Surrogate-model predictions

Formula  Space group  Case  Functional  Remark  Energy of the +2/+1 transition below the conduction band bottom [eV]
HfO2  Pca21  Nb on Hf's site next to W on Hf's site  ML-estimated HSE06  shallow levels aren't counted  2.74